Compound & Space group & System & Method & Remark & Result \\
\hline
Mg6NbPt2Rh3 & P-1 & (211) surface & ML-r²SCAN & - & work function Φ 4.0 eV \\
amorphous Al52Y30Zr18 oxide & - & - & ML-r²SCAN with HSE06's shift & a learned potential made the glass; this method failed a lab check & predicted Tauc gap energy E_T 5.6 eV \\
As2 Sc3 Se1 & #71 & - & ML-r²SCAN, from the Fermi surface & - & direction-averaged plasma frequency 4.1 eV \\
Sc8Se9S3 & P-1 & - & ML-r²SCAN+rVV10 & - & hole eff. mass 0.6 m0 \\